Estimated by a model fitted to DFT

ML-estimated r2SCAN+rVV10 predicts that P-6m2 TaN(11-20) on Fm-3m ZrB12(111) has a W_sep of 4.5 J/m². ML-estimated r2SCAN+rVV10 gives P6/mmm LaCu2(10-10) on R3m CsGeI3(11-20) (remark: this method failed a lab check: work of separation) a W_sep of 1.6 J/m². ML-estimated r2SCAN+rVV10 gives SrTiO3(110) [Pm-3m] on a CdTe(110) [F-43m] substrate a W_sep of 0.4 J/m². ML-estimated r2SCAN+rVV10 gives Pnma SrIn2O4(001) on Pnma SrY2O4(001) a W_sep of 2.5 J/m². ML-estimated r2SCAN+rVV10 gives ZnGeN2(010) [Pna2_1] on a BaSiN2(010) [Cmce] substrate a W_sep of 0.7 J/m². ML-estimated r2SCAN+rVV10 predicts that P63/mmc WB2(0001) on Pm-3m YAg(111) has a W_sep of 3.2 J/m². ML-estimated r2SCAN+rVV10 predicts that Co2FeSi(110) [Fm-3m] on a CuAu3(110) [Pm-3m] substrate has a W_sep of 3.1 J/m². ML-estimated r2SCAN+rVV10 predicts that Fm-3m Ir(111) on C2/m Nb2Se(001) has a W_sep of 2.7 J/m². ML-estimated r2SCAN+rVV10 predicts that CuAu3(110) [Pm-3m] on a Sn(101) [I4_1/amd] substrate has a W_sep of 1.9 J/m². ML-estimated r2SCAN+rVV10 predicts that C(110) [Fd-3m] on a Ba2ZnBi2(010) [Ibam] substrate has a W_sep of 1.5 J/m². ML-estimated r2SCAN+rVV10 predicts that R-3m BaGeF6(11-20) on Cmcm CaSO4(001) has a W_sep of 0.4 J/m². ML-estimated r2SCAN+rVV10 gives TiSi2(010) [Fddd] on a CaAgP(10-10) [P-62m] substrate (remark: this method failed a lab check: work of separation) a W_sep of 2 J/m². ML-estimated r2SCAN+rVV10 predicts that P63/mmc Nb2AlC(0001) on P63mc AlN(0001)A (remark: this method failed a lab check: work of separation) has a W_sep of 4.4 J/m². ML-estimated r2SCAN+rVV10 predicts that Nb(111) [Im-3m] on a Nb2B3(010) [Cmcm] substrate has a W_sep of 4.3 J/m². ML-estimated r2SCAN+rVV10 predicts that SrTl(110) [Pm-3m] on a ScRh3(100) [Pm-3m] substrate has a W_sep of 2.9 J/m². ML-estimated r2SCAN+rVV10 gives ScNi2(111) [Fd-3m] on a TbZn(111) [Pm-3m] substrate a W_sep of 3.5 J/m². ML-estimated r2SCAN+rVV10 gives Na2Te(111) [Fm-3m] on a Li2S(111) [Fm-3m] substrate a W_sep of 0.3 J/m². ML-estimated r2SCAN+rVV10 gives MgCu2(110) [Fd-3m] on a NbN(10-10) [P-6m2] substrate a W_sep of 2.2 J/m². ML-estimated r2SCAN+rVV10 gives YSi2(10-11) [P6/mmm] on a MgAu(111) [Pm-3m] substrate a W_sep of 1.8 J/m². ML-estimated r2SCAN+rVV10 predicts that Cu(111) on TaN(10−10) (tungsten carbide structure) (remark: this method has passed no lab check, and failed one on pairs that react) has a W_sep of 1.9 J/m². ML-estimated r2SCAN+rVV10 gives Zr3O(10-11) [R-3c] on a MgS(100) [Fm-3m] substrate (remark: this method failed a lab check: work of separation) a W_sep of 1.2 J/m². ML-estimated r2SCAN+rVV10 predicts that Pnma TiSi(001) on Im-3m Li(111) has a W_sep of 1.9 J/m². ML-estimated r2SCAN+rVV10 gives NdMg2(111) [Fd-3m] on a Mo3Te4(10-11) [R-3] substrate a W_sep of 2 J/m². ML-estimated r2SCAN+rVV10 gives Rh(001) deposited on orthorhombic perovskite-type CaZrO3(001) (remark: this method failed a lab check: a work of adhesion's change between two substrates) a W_sep of 1.7 J/m². ML-estimated r2SCAN+rVV10 gives NbO(100) [Pm-3m] on a ZrRh3(100) [Pm-3m] substrate a W_sep of 4.9 J/m². ML-estimated r2SCAN+rVV10 predicts that Ag(111) deposited on SiC(10−10) (4H type) (remark: this method failed its lab check) has a W_sep of 2.1 J/m². ML-estimated r2SCAN+rVV10 predicts that P-3m1 CaCd2As2(10-11) on R-3m B(11-20) has a W_sep of 1.6 J/m². ML-estimated r2SCAN+rVV10 gives P-3m1 La2O3(0001) on Cmcm InI(010) a W_sep of 0.4 J/m². ML-estimated r2SCAN+rVV10 predicts that LaZn(111) [Pm-3m] on a SrGeTeO6(0001) [P312] substrate (remark: this method failed a lab check: work of separation) has a W_sep of 1.6 J/m². ML-estimated r2SCAN+rVV10 predicts that Ti5Se4(110) [I4/m] on a Mg(10-10) [P6_3/mmc] substrate has a W_sep of 0.9 J/m². ML-estimated r2SCAN+rVV10 gives Ga2AsP(001) [P-4m2] [zincblende (100)] on a NdSF(001) [P4/nmm] substrate a W_sep of 1 J/m². ML-estimated r2SCAN+rVV10 gives Fm-3m Ag(111) on Pm-3m TbHg(110) a W_sep of 2 J/m².